| formula | functional | remark | elastic modulus (E) [GPa] |
|---|---|---|---|
| In26.9Mg9Hf4.9O59.2 glass | ML-r2SCAN+rVV10 | a learned potential made the glass | 116 |
| Hf26Al5.7Mg3.9O64.4 glass | ML-r2SCAN+rVV10 | a learned potential made the glass | 151 |
| TaBP glass (atomic ratio Ta:B:P = 16:78:6) | ML-DFT (r2SCAN) | a learned potential made the glass; the modulus is about 15% above a fully relaxed glass's | 247 |
| amorphous Zr61C39 at 2.414 g/cm³ | ML-r2SCAN+rVV10 | a learned potential made the glass | 153 |
| amorphous Hf23Te63Se14 | ML-r2SCAN+rVV10 | a learned potential made the glass | 26.8 |
| amorphous Ta61Mo39 oxide | ML-r2SCAN+rVV10 | a learned potential made the glass | 67 |
| SrNH glass (atomic ratio Sr:N:H = 47:7:46, mass density 2.319 g cm⁻³) | ML-r2SCAN+rVV10 | a learned potential made the glass | 48.0 |
| Hf13.1Ge12.7Pb6Si3.5O64.7 glass | ML-r2SCAN+rVV10 | a learned potential made the glass | 74 |
| amorphous Ni77Hf23 oxynitride with 50% N | ML-r2SCAN+rVV10 | a learned potential made the glass | 121 |
| amorphous Se46Zn36In10Zr8 oxide | ML-r2SCAN+rVV10 | a learned potential made the glass | 59 |
| amorphous Co79B13In8 | ML-DFT (r2SCAN) | a learned potential made the glass; the modulus is about 15% above a fully relaxed glass's | 139 |
| Hf20.7Ti7.1La4.7Nb1.4O66.1 glass | ML-r2SCAN+rVV10 | a learned potential made the glass | 128 |